Machine-learning estimates, not calculations

hexagonal lanthanum oxide, Y at the La position neighboring C at an interstitial site | ML-predicted DFT-HSE06 (remark: shallow levels aren't counted) | (+2/0) CTL below the CBM 2.27 eV
Si (silicon), substitutional As impurity neighboring Cu at an interstitial site | ML-estimated DFT-HSE06 | binding energy (energy cost of separating the pair) for n-type limit, E<sub>F</sub> = E<sub>c</sub> 0.43 eV
rutile tin dioxide, S at the O position neighboring Sb at the Sn position | ML-DFT-HSE06 (remark: shallow levels aren't counted) | (+7/+5) CTL above the VBM 0.45 eV
monoclinic hafnium oxide, F at the O position neighboring P at the O position | estimated DFT-HSE06 (remark: shallow levels aren't counted) | (+8/+6) CTL below the CBM 4.77 eV